SnCrNbGe [Pmm2, orthorhombic] | ML-r²SCAN | mean linear thermal expansion at 300 K: 11 ppm/K
Mg₇PtB₁₆ [P-31m, trigonal] | ML-r2SCAN, quasi-harmonic to first order | mean linear thermal expansion at 300 K by r2SCAN: 9 10⁻⁶/K
PdPbBi [P213] | ML-r²SCAN | mean linear thermal expansion at 300 K: 14 ppm/K
OsGaTaYO₈ [Pnma, orthorhombic] | ML-r2SCAN, quasi-harmonic to first order | mean linear thermal expansion at 300 K by r2SCAN: 5 10⁻⁶/K